Estimates for ideal, clean interfaces

Compound  Method  Remark  Ideal work of separation [J/m2]
Y$_4$C$_5$(010)/Tm(0001) interface  estimated r²SCAN+rVV10  -  3.01
CuTe(001)/KI(110) interface  estimated r²SCAN+rVV10  this method failed a lab check: work of separation  0.17
YP(100)/Pd$_2$B(010) interface  estimated r²SCAN+rVV10  -  1.81
Cmcm TiSi2(001) on P4/nmm LiOH(001)  estimated r²SCAN+rVV10  this method failed a lab check: work of separation  0.43
Be(0001) on C(0001) (graphite structure)  estimated r²SCAN+rVV10  this method failed its lab check  0.34
YB$_6$(110)/AlInAs$_2$(112) [zincblende (110)] interface  estimated r²SCAN+rVV10  this method failed a lab check: work of separation  1.58
MoC(11-20)/WSi$_2$(101) interface  estimated r²SCAN+rVV10  -  3.4
Na(110) on TiO2(101) (anatase structure)  estimated r²SCAN+rVV10  this method failed a lab check: a work of adhesion's change between two substrates  1.13